Estimated by a model fitted to DFT

compound; method; remark; work of separation [J m-2]
P4/nmm BiOBr(001) on I-42d CuPN2(101); surrogate r²SCAN+rVV10; -; 0.5
rhombohedral PdCoO₂(0001)/B2 TiRe(111) interface; surrogate r²SCAN+rVV10; -; 5.4
tetragonal CuAu(001)/trigonal SiTe₂(01-11) interface; surrogate r²SCAN+rVV10; -; 1.9
Im-3m Mo(100) on I4/mcm Cr5B3(101); surrogate r²SCAN+rVV10; -; 5.8
fluorite-type PtIn₂(111)/hexagonal NbAu₂(10-10) interface; surrogate r²SCAN+rVV10; -; 2.8
CuPd(110) bonded to monoclinic tungsten trioxide-type WO₃(−101); surrogate r²SCAN+rVV10; this method failed a lab check: a work of adhesion's change between two substrates; 0.7
L12 NbIr₃(100)/cubic Mo₃Ge(100) interface; surrogate r²SCAN+rVV10; -; 4.7
ε-GaSe(0001)/cubic SnTe(100) interface; surrogate r²SCAN+rVV10; -; 0.3
trigonal HfTe₂(0001)/rhombohedral Ba₂NF(01-12) interface; surrogate r²SCAN+rVV10; this method failed a lab check: work of separation; 0.6
monoclinic BiO₂(100)/cubic Rb₂Se(110) interface; surrogate r²SCAN+rVV10; -; 0.9
tetragonal Tb₂O₂Te(103)/monoclinic BaTi₂O₅(10-1) interface; surrogate r²SCAN+rVV10; -; 1.6
cubic InP(111)A/hexagonal Li₃P(0001) interface; surrogate r²SCAN+rVV10; -; 1.3
hexagonal Re(0001)/tetragonal Ba₂TiSi₂O₈(100) interface; surrogate r²SCAN+rVV10; this method failed a lab check: work of separation; 1
Pm-3m ScPt3(111) on P42/mnm CrO2(110); surrogate r²SCAN+rVV10; -; 2.1
hexagonal V₂AlC(0001)/cubic V₃Sn(110) interface; surrogate r²SCAN+rVV10; -; 5.1
fcc Pt(110)/hexagonal LaZn₅(10-10) interface; surrogate r²SCAN+rVV10; -; 4.8